Approximate values from a learned model for materials that may not exist (not calculations).

When CdNb2O3(PO4)2 (R-3m) is calculated with ML-DFT-r2SCAN, the electron mass (along c) is 4.7 m_e.
We ran ML-r²SCAN+rVV10 on NaYUS4 (Imma) and found that its hole mass (along c) is 11.0 m_e.
We ran ML-DFT-r2SCAN on Sc2Co5Ga5 (Pmmm) and found that its spin polarisation at Fermi level is -8 %.
When a H monovacancy (V_H) in HCS (Pnma) (defect formation energy minimized over growth conditions) is calculated with ML-r²SCAN with HSE06 band edges (remark: further charges may be stable), the formation energy with Fermi level at valence band top (charge 0) is 1.14 eV.